Calculated results with some random noise added

approximate HSE06 run on 4H-SiC in P63mc, boron in place of one silicon atom (remark: at or just beyond a band edge in HSE06) finished: energy of the +1/0 transition above the valence band top = -0.22 eV
approximate HSE06 run on baddeleyite-type HfO2, Lu-on-Hf substitution next to La occupying one Hf site (remark: the host may rearrange around La_Hf–Lu_Hf(0)) finished: position of the 0/-2 level above the VBM = 1.21 eV